Estimates, from a fitted model

For each compound: ML-estimated hardness [GPa]; ML-estimated Debye temperature [K]; ML-estimated melting point [K]; ML-estimated highest phonon frequency [cm^-1]; ML-estimated modulus of compression [gigapascals]
Bi2Ru2S7 | 3.28, 258, 1197, 385, 65
Nb2.2Mn0.8 | 7.1, 351, 1934, 295, 198
Cs5W21Se23 | 2.61, 164, 1530, 290, 33.0
CeFe4Ir2 | 6.3, 251, 1585, 300, 158
Rb2Ca2C3O9 | 2.79, 366, 1209, 1447, 48.0
Ba2GeMoO6 | 10.3, 449, 1813, 750, 153
Nd6Ta5Fe3O26 | 8.3, 425, 2014, 831, 166
Gd2.52Cr0.48 | 1.07, 180, 1247, 154, 37.4
HfHoSb | 3.79, 217, 2275, 177, 87
CaCuS3Sm | 2.83, 302, 1503, 300, 64
NbCo2B4 | 17.7, 761, 2094, 855, 278
Li2Ba2ZrSe5 (C2/m) | 2.12, 231, 1565, 308, 41.8
TiMn0.9Fe0.1O3 | 6.4, 555, 1712, 687, 168
Mn2AlC (P63/mmc, no. 194) | 7.0, 595, 1634, 650, 136
YbP2 | 6.9, 320, 1635, 403, 82
Tb3Si3Ir2 | 8.2, 313, 2147, 361, 128
Cu2YTaO6 | 8.2, 408, 1908, 814, 122
Cu2GeN | 5.1, 325, 978, 546, 115
Nb11Ge8 | 8.9, 422, 2210, 324, 180
Y2Au11 | 2.68, 184, 1420, 187, 131
LiSe (I4/mcm, no. 140) | 1.17, 258, 888, 368, 27.6
HoFe11W | 7.0, 382, 1638, 351, 155
Sc4InTiAu8 | 3.87, 218, 1582, 247, 129
NiSbRh (P4/nmm, no. 129) | 2.65, 299, 1415, 250, 158